Machine-learning estimates, not calculations

- zircon-type hafnium orthosilicate, Ga_Hf–V_O: surrogate HSE06 Eb (Ga_Hf[-] + V_O[2+] -> (Ga_Hf–V_O)[+], energy cost of separating the pair) 1.62 eV
- α-aluminium oxide [R-3c, no. 167], N_O–Ni_i: estimated HSE06 Eb (neutral pair from neutral constituents, energy cost of separating the pair) 2.71 eV
- Si2N2O [Cmc21], Ca on Si's site next to Te on N's site: ML-estimated HSE06 Eb (Ca_Si[2-] + Te_N[-] -> (Ca_Si–Te_N)[3-], energy cost of separating the pair) -0.06 eV
- monoclinic HfO2 [P21/c], interstitial Li next to interstitial Na: ML-HSE06 Eb (Li_i[+] + Na_i[+] -> (Li_i–Na_i)[2+], energy cost of separating the pair) -0.07 eV
- m-zirconium oxide, complex of a Si-for-Zr substitution and vanadium in an interstitial position: ML-HSE06 Eb (Si_Zr[0] + vanadium_i[2+] -> (Si_Zr–vanadium_i)[2+], energy cost of separating the pair) 1.1 eV
- hexagonal lanthanum(III) oxide [P-3m1, no. 164], C_O–N_O: ML-predicted HSE06 Eb (C_O[0] + N_O[-] -> (C_O–N_O)[-], energy cost of separating the pair) 0.95 eV
- h-boron nitride, Ca_B–Ge_B: estimated HSE06 Eb (Ca_B[-] + Ge_B[-] -> (Ca_B–Ge_B)[2-], energy cost of separating the pair) -0.09 eV
- zincblende Si0.5Ge0.5, P_Ge–Pd_Ge, ordered arrangement of the alloy atoms: ML-HSE06 Eb (neutral pair from neutral constituents, energy cost of separating the pair) 0.93 eV
- 4H-carborundum, Al_Si–Co_i: ML-predicted HSE06 Eb (Al_Si[-] + Co_i[+] -> (Al_Si–Co_i)[0], energy cost of separating the pair) 0.78 eV
- ZB indium(III) phosphide, As_P–Cd_In: estimated HSE06 Eb (As_P[0] + Cd_In[-] + h⁺ -> (As_P–Cd_In)[0], energy cost of separating the pair) 0.2 eV
- zincblende gallium(III) phosphide [F-43m, no. 216], Mg_Ga–V_P: ML-estimated HSE06 Eb (neutral pair from neutral constituents, energy cost of separating the pair) 2.3 eV
- diamond cubic Si [Fd-3m], P on Si's site next to interstitial Li: ML-HSE06 Eb (P_Si[+] + Li_i[+] + 2 e⁻ -> (P_Si–Li_i)[0], energy cost of separating the pair) -0.01 eV